Surrogate-model predictions

Co2Si(100) [Pnma]/LaAlO3(110) [Pm-3m] interface by ML-predicted r2SCAN+rVV10 (remark: this method failed a lab check: work of separation) => work of separation 1.8 J/m²
Pm-3m PrHg(100) on Fm-3m CaO(100) by ML-predicted r2SCAN+rVV10 (remark: this method failed a lab check: work of separation) => work of separation 0.9 J/m²
HgIn(11-20) [R-3m]/YbSi2(11-21) [P6/mmm] interface by ML-predicted r2SCAN+rVV10 => work of separation 1.3 J/m²
Pm-3m ScAl3(100) on I-43d Y2C3(100) by ML-predicted r2SCAN+rVV10 => work of separation 2.2 J/m²
P42/mnm IrO2(101) on P42/mnm RuO2(100) by ML-predicted r2SCAN+rVV10 => work of separation 3.2 J/m²
Tl(0001) on OsO2(101) (rutile structure) by ML-predicted r2SCAN+rVV10 (remark: this method has passed no lab check, and failed one on pairs that react) => work of separation 1.1 J/m²
Ru4Si3(010) [Pnma]/Bi2SiO5(100) [Cmc2_1] interface by ML-predicted r2SCAN+rVV10 (remark: this method failed a lab check: work of separation) => work of separation 2 J/m²
Ti2GaN(0001) [P6_3/mmc]/MgPd(110) [Pm-3m] interface by ML-predicted r2SCAN+rVV10 => work of separation 3.7 J/m²